Crystal	Space group	Theory	Remark	Result
Rh₄SiSn₃	R3, No. 146	ML-r²SCAN	-	rigidity modulus 57 GPa
a-Ti₂Sc₂O₇–Ga₂AsSb interface	-	ML-r2SCAN with hybrid band edges	a learned potential made the glass; this method failed a lab check	conduction band offset (Ti₂Sc₂O₇ relative to Ga₂AsSb) 1.51 eV
a-SiO₂/(Ac,Li)O_x/a-HfO₂ (Ac:Li = 75:25 in the interlayer)	-	ML-r²SCAN	a learned potential made the glass; this method failed a lab check; the HfO2 is largely crystalline	threshold voltage shift -0.701 V
Ga₈Si	I4/mmm, No. 139	ML-r²SCAN	-	formation energy 0.19 eV atom⁻¹